A fitted model's guesses for possibly hypothetical materials (not calculations).

Compound  Space group  Case  Theory  Energy of formation [eV]
monoclinic Nb2Pd4S9  C2/c  neutral S vacancy, S-rich  ML-r2SCAN meta-GGA  2.0
orthorhombic BaMg2O3  Cmc2_1  neutral Mg vacancy, Mg-rich  ML-r2SCAN meta-GGA  8.3